Rough figures, taken from calculations and perturbed at random.

Result for Li on Ga's site next to Zn on Ga's site in wurtzite GaN (P63mc) (remark: the host may rearrange around Li_Ga–Zn_Ga(0)), approximate HSE level, association energy (isolated defects minus complex) for neutral pair from neutral constituents: 0.96 eV.
The approximate HSE number for the association energy (isolated defects minus complex) for neutral pair from neutral constituents of the complex formed by magnesium at the gallium position and indium at the gallium position in zincblende gallium(III) arsenide (F$\bar{4}$3m, cubic) is about 0.22 eV.
When a substitutional Tl impurity (Ge or Si site) at the Ge-on-Si(111) interface (1.95×10¹⁴ cm⁻²) is treated with approximate r²SCAN, the ΔE (substituting for Si in Si atomic layer 3, relative to the main interface site) is 0.31 eV.
The approximate HSE06 + spin-orbit coupling functional places the valence band offset (In$_{0.25}$Al$_{0.4375}$Ga$_{0.3125}$N relative to In$_{0.25}$Al$_{0.75}$N) for the junction between In$_{0.25}$Al$_{0.4375}$Ga$_{0.3125}$N and In$_{x}$Al$_{1-x}$N (x = 0.25), pseudomorphic on GaN(0001) (remark: this method failed a lab check: barrier for holes) at 0.3 eV.
Turning to the complex formed by fluorine at the oxygen position and fluorine at the oxygen position in theta-aluminium oxide, the approximate HSE transition level ε(0/1-) measured down from the CBM amounts to 0.29 eV.
Note on boron interstitial migration in β-trisilicon tetranitride (q=-1): energy barrier for migration along [0 0 1] with approximate HSE is 1.2 eV.
Approximate HSE | the complex formed by strontium at the hafnium position and scandium at the hafnium position in ordered Hf$_{0.5}$Zr$_{0.5}$O$_{2}$ (Pc, monoclinic, compositionally ordered alloy) | metastable transition level ε(2-/3-) measured down from the CBM | 4.68 eV
Within approximate r²SCAN+rVV10 with HSE06 band edges, the conduction band offset (MoTeSe relative to MoSeTe) for MoTeSe/MoSeTe bilayer comes to -1.2 eV.
What does approximate r²SCAN give for the highest solute-jump saddle-point energy E$_{sp}$ of diffusion of carbon-site boron via carbon vacancies in diamond-cubic carbon (q=-2, unpaired electrons: 1)? 1.4 eV.
